Machine-learning estimates for materials that may not exist (not first-principles results).

Task: estimate the ML-r2SCAN+rVV10 result for a-Sb55Si10Te35 (remark: a learned potential made the glass).
Answer: Young's modulus 25.3 GPa